Surrogate-model predictions

We ran ML-r2SCAN+rVV10 on Au(111)/B-ended ScB₂(0001) (remark: this method has passed no lab check, and failed one on pairs that react) and found that its W_sep is 2.66 J m⁻².
When Sr(111)/MoB(112) is calculated with ML-r2SCAN+rVV10 (remark: this method has passed no lab check, and failed one on pairs that react), the W_sep is 2.15 J m⁻².
When F-43m InAs(110) on F-43m TbNiSb(110) is calculated with ML-r2SCAN+rVV10, the W_sep is 1.63 J m⁻².
When β-Ta₂N(112̄1̄) grown on monoclinic SrAl₄O₇(100) is calculated with ML-r2SCAN+rVV10 (remark: this method failed a lab check: work of separation), the W_sep is 1.19 J m⁻².
When hexagonal NbB₂(112̄0) grown on orthorhombic NdGaO₃(110) is calculated with ML-r2SCAN+rVV10 (remark: this method failed a lab check: work of separation), the W_sep is 1.83 J m⁻².
When P42/nmc Nb4O5(100) on Pnma HfSi(001) is calculated with ML-r2SCAN+rVV10, the W_sep is 2.9 J m⁻².
When cubic LaCd(100) grown on tetragonal ZrAl₃(001) is calculated with ML-r2SCAN+rVV10, the W_sep is 2.57 J m⁻².
We ran ML-r2SCAN+rVV10 on tetragonal Ta₂Se(001) grown on tetragonal WSi₂(001) and found that its W_sep is 1.01 J m⁻².
We ran ML-r2SCAN+rVV10 on rock-salt LaBi(100) grown on orthorhombic InI(010) (remark: this method failed a lab check: work of separation) and found that its W_sep is 0.66 J m⁻².
When cubic BaO(100) grown on cubic Si(110) is calculated with ML-r2SCAN+rVV10, the W_sep is 0.97 J m⁻².
When Cmcm Hf3AlN(001) on Pnma SrHfO3(001) is calculated with ML-r2SCAN+rVV10 (remark: this method failed a lab check: work of separation), the W_sep is 2.14 J m⁻².
When cubic YP(100) grown on orthorhombic BiInO₃(110) is calculated with ML-r2SCAN+rVV10 (remark: this method failed a lab check: work of separation), the W_sep is 1.1 J m⁻².
When Fm-3m CoO(100) on I-42d MgGeP2(001) is calculated with ML-r2SCAN+rVV10, the W_sep is 0.72 J m⁻².
When fcc Pt(110) grown on A15 Nb₃Au(110) is calculated with ML-r2SCAN+rVV10, the W_sep is 5.92 J m⁻².
We ran ML-r2SCAN+rVV10 on hexagonal Mg(0001) grown on monoclinic Y₂Si₂O₇(110) (remark: this method failed a lab check: work of separation) and found that its W_sep is 0.75 J m⁻².
When cubic SrTe(100) grown on orthorhombic RuSb₂(010) is calculated with ML-r2SCAN+rVV10, the W_sep is 0.41 J m⁻².
We ran ML-r2SCAN+rVV10 on cubic LaB₆(111) grown on orthorhombic Ag₂SO₄(001) (remark: this method failed a lab check: work of separation) and found that its W_sep is 1.4 J m⁻².
When tetragonal Ir₃Si(001) grown on orthorhombic MoP₂(010) is calculated with ML-r2SCAN+rVV10, the W_sep is 3.34 J m⁻².
When tetragonal Zr₃Te(110) grown on cubic TiCoSb(110) is calculated with ML-r2SCAN+rVV10 (remark: this method failed a lab check: work of separation), the W_sep is 3.6 J m⁻².
We ran ML-r2SCAN+rVV10 on tetragonal Ca₄As₂O(101) grown on tetragonal SnO₂(100) and found that its W_sep is 1.22 J m⁻².
When rhombohedral NaScO₂(101̄4) grown on cubic InSb(110) is calculated with ML-r2SCAN+rVV10, the W_sep is 0.42 J m⁻².
We ran ML-r2SCAN+rVV10 on P-6m2 GaSe(0001) on Cmcm La3TaO7(110) and found that its W_sep is 0.3 J m⁻².
When trigonal Co₂AlSi₂(011̄1) grown on orthorhombic KAuO₂(010) is calculated with ML-r2SCAN+rVV10 (remark: this method failed a lab check: work of separation), the W_sep is 0.36 J m⁻².
When rhombohedral B₆P(101̄1) grown on cubic CsH(100) is calculated with ML-r2SCAN+rVV10, the W_sep is 0.41 J m⁻².